Learned estimates of DFT results for materials that may not exist

Formula, Space group, System, Theory, Remark, Result
GdYCs2S4, P-3m1, -, ML-r²SCAN+rVV10, -, distance to the next valence band of its spin 0.000 eV
La8YMg6Al8, P-6c2, -, ML-DFT (r2SCAN), -, reflectance (550 nm) 61.9 %
Zr2SiN4, Pmma, -, ML-DFT (r2SCAN), -, density 5.29 g/cm³
K6Sn3As2Se15, Pm, at 300 K, ML-r²SCAN+rVV10, -, lattice thermal conductivity (c) 0.39 W/(m K)
Li2Pb(OH)6, P21/c, -, ML-DFT (r2SCAN), -, mean sound speed 2.65 km/s
PdBe2Se3, Fdd2, -, ML-DFT (r2SCAN), -, cohesive energy 3.83 eV/atom
"R-3m PdCoO2(0001) on I4/mmm Nd2O2Te(101), fit 2", -, -, ML-r²SCAN+rVV10, -, interface dipole 2.81 eV
Eu2Ge2P4Ru7, I4/mmm, -, ML-DFT (r2SCAN), -, vibrational free energy (100 K) 34.7 meV/atom
AgRbSe4, P212121, "interstitial H atom, under the most favorable growth conditions for the defect", ML-r²SCAN+rVV10 with HSE06 band edges, further charges may be stable, formation energy with Fermi level at valence band top (charge +1) 0.57 eV
GaVIn2, I4/mmm, -, ML-DFT (r2SCAN), -, size of the spin polarisation at Fermi level 0.0 %
Pd4Ni9Cu2Ba4, R-3m, -, ML-DFT (r2SCAN), -, absorption of a small sphere in water (700 to 1350 nm) 5.05 μm²/μm³
TaZrN, P4/nmm, -, ML-DFT (r2SCAN), -, interband ε2 (5 eV) 9.1